{"compound": "monoclinic VHf₂NaF₁₁", "space_group": "C2/m", "system": "(101̄) surface plane, from the bulk band edges", "method": "ML-HSE06", "ionization potential [eV]": 5.61}
{"compound": "Y6WO12", "space_group": "R-3", "system": "(2-1-16) surface, from the bulk band edges", "method": "ML-r²SCAN", "ionization potential [eV]": 6.16}
{"compound": "monoclinic Al₄Ni₃O₉", "space_group": "Cm", "system": "(010) surface plane, from the bulk band edges", "method": "ML-r²SCAN", "ionization potential [eV]": 5.78}
{"compound": "tetragonal MgBaSbF", "space_group": "P4/nmm", "system": "(100) surface plane, from the bulk band edges", "method": "ML-r²SCAN", "ionization potential [eV]": 3.82}
{"compound": "tetragonal FeIn₈Al₇O₂₄", "space_group": "I4̄m2", "system": "(116) surface plane, from the bulk band edges", "method": "ML-r²SCAN", "ionization potential [eV]": 6.74}
{"compound": "monoclinic CrSr₂O₅", "space_group": "C2/m", "system": "(131) surface plane, from the bulk band edges", "method": "ML-r²SCAN", "ionization potential [eV]": 5.65}
{"compound": "monoclinic HfBiRbS₄", "space_group": "P2₁/c", "system": "(100) surface plane, from the bulk band edges", "method": "ML-HSE06", "ionization potential [eV]": 3.90}
{"compound": "monoclinic Sc₂Ge₂O₇ (scandium digermanate)", "space_group": "C2/m", "system": "(010) surface plane, from the bulk band edges", "method": "ML-HSE06", "ionization potential [eV]": 8.15}
{"compound": "triclinic AuMgF₅", "space_group": "P1̄", "system": "(011̄) surface plane, from the bulk band edges", "method": "ML-r²SCAN", "ionization potential [eV]": 9.42}
{"compound": "orthorhombic PbSbO₃Cl", "space_group": "Pnma", "system": "(101) surface plane, from the bulk band edges", "method": "ML-r2SCAN+rVV10", "ionization potential [eV]": 7.03}
{"compound": "tetragonal Na₂SnF₆ (sodium hexafluorostannate(IV))", "space_group": "P4₂/mnm", "system": "(001) surface plane, from the bulk band edges", "method": "ML-HSE06", "ionization potential [eV]": 9.66}
{"compound": "orthorhombic Y₂Ba₂O₅", "space_group": "Pbam", "system": "(010) surface plane, from the bulk band edges", "method": "ML-r²SCAN", "ionization potential [eV]": 3.76}
{"compound": "Mg3BN3", "space_group": "P63/m", "system": "(10-10) surface, from the bulk band edges", "method": "ML-r²SCAN", "ionization potential [eV]": 4.42}
{"compound": "MnZrO3", "space_group": "Pnma", "system": "(101) surface, from the bulk band edges", "method": "ML-r2SCAN+U", "ionization potential [eV]": 5.35}
{"compound": "antifluorite disodium oxide", "system": "(221) surface plane, from the bulk band edges", "method": "ML-HSE06", "ionization potential [eV]": 3.81}
{"compound": "trigonal Sm₂O₂CN₂", "space_group": "P3̄m1", "system": "(101̄0) surface plane, from the bulk band edges", "method": "ML-r²SCAN", "remark": "4f levels left out", "ionization potential [eV]": 5.77}